Rough figures, taken from calculations and perturbed at random

Within approximate HSE06, F substituting for O paired with a H interstitial in alpha-quartz SiO2 is found to have a binding energy (Fermi level at the conduction band's bottom) of -0.56 eV. A single F interstitial immediately neighbouring Sc occupying one Zr site in monoclinic ZrO2 was studied in approximate HSE06 (remark: Sc_Zr–F_i(0) can rearrange into a lower defect; the host may rearrange around Sc_Zr–F_i(0); Sc_Zr–F_i can rearrange into a lower defect; the host may rearrange around F_i(0); F_i can rearrange into a lower defect), where its binding energy with pair and constituents neutral equals 1.5 eV. Within approximate HSE06, La vacancy in hexagonal La2O3 (remark: the host may rearrange around v_La(0); the host may rearrange around v_La(-1)) is found to have a 0/-1 ionization level above the VBM of 1.72 eV. Within approximate HSE06, the 0 state of Ni on interstitial sites in YF3 (orthorhombic) is found to have a migration barrier (along [0 1 0]) of 0.76 eV. The nearest-neighbour configuration of substitutional Be on the B site and an empty N lattice site in BN in F-43m was studied in approximate HSE06, where its 0/-1 charge-state transition energy above the VBM equals 5.26 eV. A nearest-neighbor pair of a Ga vacancy and substitutional W on the In sublattice in InGaZnO4 in P2/m (an ordered alloy) was studied in approximate HSE06 (remark: W_In–v_Ga(0) can rearrange into a lower defect; W_In–v_Ga can rearrange into a lower defect; the host may rearrange around v_Ga(0); v_Ga can rearrange into a lower defect), where its binding energy (positive if they attract) (between neutral defects) equals 5.64 eV. N occupying one O site adjacent to the Al_In substitutional defect in c-In2O3 was studied in approximate HSE06 (remark: the host may rearrange around Al_In–N_O(+4)), where its charge-conserving binding energy for Al_In(0) + N_O(+4) → Al_In–N_O(+4) equals 0.72 eV. Ag in place of one Zn atom paired with Cl at a S site in zinc-blende ZnS was studied in approximate HSE06, where its binding energy, neutral complex from neutral partners equals 3.48 eV. The C_O-W_Hf complex in monoclinic HfO2 in P21/c was studied in approximate HSE06 (remark: the host may rearrange around C_O–W_Hf(+7); C_O–W_Hf(+7) may not be converged; C_O–W_Hf(+5) has rearranged away from the named sites; C_O–W_Hf can rearrange into a lower defect), where its distance of the +7/+5 level below the conduction band equals 3.94 eV. Within approximate HSE06, a complex of a Si atom occupying an In site and a P vacancy in cubic InP in F-43m is found to have a +3/+2 level relative to the VBM of 0.33 eV. Ga on Al's site next to Mg on Al's site in θ-Al2O3 in C2/m was studied in approximate HSE06, where its binding energy with pair and constituents neutral equals 0.22 eV. A nearest-neighbor pair of a magnesium atom occupying an aluminum site and a lithium atom occupying an aluminum site in wurtzite AlN was studied in approximate HSE06, where its transition level above valence band (-1/-2) equals 1.39 eV.